Compound  Space group  System  Theory  Activation energy for migration [eV]
Sr2N5O9  #123  O vacancy migration, path: the easiest  ML-r2SCAN on a learned potential's paths  0.8
CuSbTe2  #160  Sb vacancy migration, ion charge: 2, path: the easiest  ML-HSE06 on a learned potential's paths  1.1